# A fitted model's guesses for real and hypothetical materials (not simulated directly)

ML-DFT (r2SCAN) predicts that Sc2HfAg in P4mm has a reflectance at the dip of 49 %.

ML-r2SCAN, against HSE06's band edges gives Ba_{Sc} in Sr2Sc2O5 in C2/m a depth ΔE of the deepest defect level from the closer of Ec and Ev of 1.5 eV.

ML-r2SCAN+U+rVV10 predicts that CuOF3 in C2/c has a normalized volume derivative of the magnetic moment, (V/M)(dM/dV) of 0.0.

ML-r2SCAN+rVV10 and r2SCAN gives Zn3Te2S in P3m1 an absolute hydrostatic piezoelectric constant dh of 0.7 pC/N.

ML-HSE06+SOC predicts that Si0.6875Ge0.3125/Si0.40625Ge0.5Sn0.09375, pseudomorphic on Si0.90625Ge0.09375(001) has an estimated energy gap of Si0.6875Ge0.3125 of 0.9 eV.

ML-r2SCAN with HSE06 band edges predicts that an indium triphosphide/zinc oxide (000-1) stack (remark: this method failed a lab check) has a Schottky barrier Φp of 2.3 eV.

ML-r2SCAN shifted to the HSE06 gap predicts that CaCuMg30O32 in P4/mmm has a direct absorption coefficient at 589 nm of 0 per μm.

ML-DFT (r2SCAN) gives Al8Co in I4/mmm a total DOS at the Fermi energy calculated with SOC of 0.40 per eV per atom.

ML-r2SCAN shifted to the HSE06 gap predicts that TlScP2O7 in C2 has an ideal solar cell efficiency for a 0.5 μm thick absorber with direct absorption only of 0 %.

ML-DFT (r2SCAN) predicts that CrCo3Ag4Ge4 in P-3m1 has a FM stabilisation energy against the most favourable competing order of -13 meV per magnetic atom.

ML-DFT (r2SCAN) gives Ca2Rh4MgGe3 in P-4m2 a product of bulk resistivity and mean free path (ρ0λ) along the optimal axis of 17 ×10⁻¹⁶ Ω m².

ML-r2SCAN+U gives Ni2Sn3MoO8 in P2/c an elastic modulus (E) of 80 GPa.

ML-r2SCAN shifted to the HSE06 gap predicts that Sr7NiSn2O12 in R32 has a birefringence (λ = 589 nm) of 0.04.

ML-DFT (r2SCAN) predicts that La2KGa8 in P4/mmm has an imaginary dielectric function ε2 (interband only) at 5 eV of 6.1.

ML-r2SCAN+rVV10 gives Sn(SeO4)Cl2 in P4/n a crystal density of 3.7 g/cm³.

ML-r2SCAN+SOC gives AgLu(CO3)2 in C2/c a magnitude of the conduction-band spin splitting of 0 meV.

ML-DFT (r2SCAN) predicts that ordered Rb3Ta1.5Nb1.5O12B2 in P-62m has an elastic modulus (E) of 165 GPa.

ML-DFT (r2SCAN) predicts that BaAu2Si in Cmcm has an average acoustic velocity of 1.7 km/s.

ML-r2SCAN+rVV10 predicts that Tb(SbS3)3 in P21/c has a shear-wave speed cs of 1.9 km/s.

ML-r2SCAN+rVV10 predicts that a lutetium niobate (010) [C2/c]/germanium telluride (111) [Fm-3m] junction has an interface dipole of -0.2 eV.

ML-r2SCAN+SOC predicts that KTa(VO4)2 in P-1 has a r2SCAN-calculated gap including spin-orbit effects of 3.0 eV.

ML-DFT (r2SCAN) predicts that Ca4MgPd3 in P4/mmm has a hyperbolic bandwidth of 0.00 eV.

ML-r2SCAN+U gives AlCrF6 in P-1 a maximum phonon frequency of 762 cm-1.

ML-DFT (r2SCAN) gives Mn2Ga2Ru13 in Im-3m a ρ·λ of 11 ×10⁻¹⁶ Ω m².

ML-DFT (r2SCAN) predicts that VTa5Mo4 in P4/mmm has a total DOS at the Fermi energy calculated with SOC of 0.8 per eV per atom.

ML-DFT (r2SCAN) predicts that Al2V4Bi3Ir27 in P4/mmm has a cohesive energy Ec including the spin-orbit interaction of 6.0 eV atom⁻¹.

ML-DFT (r2SCAN) predicts that MgScInS4 in Imma (at 300 kelvin) has a lattice contribution to the thermal conductivity of 8 W m⁻¹ K⁻¹.

ML-DFT (r2SCAN) predicts that YAu3 in P4/mbm has a crystal density of 14 g/cm³.

ML-DFT (r2SCAN) gives ZrAgAuIn in F-43m an average acoustic velocity of 1.7 km/s.

ML-r2SCAN+rVV10 predicts that Tl3TeSe3 in R-3 has a N(EF) of 0.36 per eV per atom.

ML-r2SCAN+SOC gives B6H6N4O2 in P-1 a magnitude of the conduction-band spin splitting of 0 meV.

ML-DFT (r2SCAN) predicts that HgO in Ibam has a maximum phonon frequency of 622 cm-1.